Surrogate-model predictions (not first-principles results):

Within ML-DFT (r2SCAN), La3Cr2Si3 (No. 63) is found to have a universal anisotropy index of 0.35.
Within ML-DFT (r2SCAN), TaNb14Hf (P4/mmm) is found to have a universal anisotropy index of 1.84.
Na26GaNb7O32 (No. 1) was studied in ML-DFT (r2SCAN), where its universal anisotropy index equals 0.216.
CaLa2AlO6 (No. 146) was studied in ML-DFT (r2SCAN), where its universal anisotropy index equals 0.39.
AlRhCuPt (Pmmm) was studied in ML-DFT (r2SCAN), where its universal anisotropy index equals 0.98.
Within ML-DFT (r2SCAN), Cu5LaTe (P4332) is found to have a universal anisotropy index of 0.32.
orthorhombic K2Cd2(SO4)3 was studied in ML-DFT (r2SCAN), where its universal anisotropy index equals 0.208.
Within ML-DFT (r2SCAN), LaAg2SGe (No. 107) is found to have a universal anisotropy index of 0.274.
Y2PdCuIn4 (No. 38) was studied in ML-DFT (r2SCAN), where its universal anisotropy index equals 0.62.
Mg2Bi2Se7 (No. 15) was studied in ML-DFT (r2SCAN), where its universal anisotropy index equals 1.19.
Within ML-DFT (r2SCAN), LuRhBi (No. 189) is found to have a universal anisotropy index of 0.228.
YZn12 (No. 139) was studied in ML-DFT (r2SCAN), where its universal anisotropy index equals 0.157.
GaSbS2 (No. 123) was studied in ML-r²SCAN+rVV10, where its universal anisotropy index equals 6.1.
Within ML-DFT (r2SCAN), PdMo5 (C2/m) is found to have a universal anisotropy index of 0.32.
Within ML-DFT (r2SCAN), V7Si (I4/mmm) is found to have a universal anisotropy index of 0.186.
Within ML-DFT (r2SCAN), KMg3Ga8 (No. 156) is found to have a universal anisotropy index of 0.59.
Within ML-DFT (r2SCAN), Hf4AlC2Te (P-6m2) is found to have a universal anisotropy index of 0.0248.
Ba2Y2S5 (No. 1) was studied in ML-r²SCAN+rVV10, where its universal anisotropy index equals 0.53.
Within ML-DFT (r2SCAN), Pt2Zn3Sn2 (No. 194) is found to have a universal anisotropy index of 0.186.
Within ML-DFT (r2SCAN), ScMoCu2 (P4/mmm) is found to have a universal anisotropy index of 1.41.
Within ML-r²SCAN+rVV10, Ge2SnS4 (No. 14) is found to have a universal anisotropy index of 1.92.
Zr3PdO (No. 63) was studied in ML-DFT (r2SCAN), where its universal anisotropy index equals 0.189.
Within ML-DFT (r2SCAN), TiNbB3 (No. 63) is found to have a universal anisotropy index of 0.081.
V10Hf (No. 36) was studied in ML-DFT (r2SCAN), where its universal anisotropy index equals 0.45.
Ca2MgIr3As4 (No. 115) was studied in ML-DFT (r2SCAN), where its universal anisotropy index equals 0.38.
Within ML-DFT (r2SCAN), Mg21Zr2Zn32Cr14In3 (No. 152) is found to have a universal anisotropy index of 0.33.
Cu3Ag2Sb4Pd15 (No. 44) was studied in ML-DFT (r2SCAN), where its universal anisotropy index equals 1.04.
Within ML-DFT (r2SCAN), Zn2Pd8As (No. 123) is found to have a universal anisotropy index of 1.06.
Within ML-DFT (r2SCAN), Fe5Ge3B (P63/mcm) is found to have a universal anisotropy index of 0.167.
Within ML-DFT (r2SCAN), BaPt4Zn6 (No. 187) is found to have a universal anisotropy index of 0.148.
Within ML-DFT (r2SCAN), VAg4Al (No. 12) is found to have a universal anisotropy index of 3.1.
Within ML-DFT (r2SCAN), CaCuGa (No. 62) is found to have a universal anisotropy index of 0.93.